Estimated by a model fitted to DFT

formula & symmetry & case & method & result \\
\hline
alpha-aluminum(III) oxide & R-3c, No. 167 & yttrium on the aluminum site adjacent to interstitial lithium (Y_{Al}–Li_{i}) & ML-DFT-HSE06 & binding energy (Y_{Al}^0 + Li_{i}^+ -> (Y_{Al}–Li_{i})^+, > 0 is attractive) 0.13 eV \\
c-boron nitride & - & lithium on the boron site adjacent to silicon on the nitrogen site (Li_{B}–Si_{N}) & ML-predicted DFT-HSE06 & binding energy (Li_{B}^+ + Si_{N}^2+ -> (Li_{B}–Si_{N})^3+, > 0 is attractive) 6.93 eV \\
α-quartz silicon(IV) oxide & P3_221, No. 154 & germanium on the silicon site adjacent to interstitial copper (Ge_{Si}–Cu_{i}) & ML-predicted DFT-HSE06 & binding energy (Ge_{Si}^0 + Cu_{i}^2+ -> (Ge_{Si}–Cu_{i})^2+, > 0 is attractive) 0.04 eV \\
diamond-cubic germanium & - & interstitial chlorine adjacent to interstitial copper (Cl_{i}–Cu_{i}) & ML-predicted DFT-HSE06 & binding energy (EF = Ev + Eg/2, > 0 is attractive) 0.03 eV \\